Output of a DFT surrogate for materials that may not exist.

A N_{Te} center in Ta2Ni3Te8 (tantalum nickel telluride) [Pbam] (growth conditions most conducive to defect formation) was studied in ML-r2SCAN with HSE06 band edges (remark: further charges may be stable), where its defect formation energy E^f for a mid-gap Fermi level equals 2.64 eV.

Al(111) on thortveitite-type Sc2Si2O7(110) was studied in ML-r2SCAN+rVV10 (remark: this method failed a lab check), where its interface separation energy equals 0.68 J/m².

Within ML-r2SCAN+U, Li4Co5Ge3O16 [P2] (remark: without LO-TO splitting) is found to have a highest phonon wavenumber at q = 0 (without LO–TO splitting) of 733 cm^-1.

Rb2NaSbTe4 [Fddd] was studied in ML-r2SCAN+rVV10, where its rigidity modulus equals 5.1 GPa.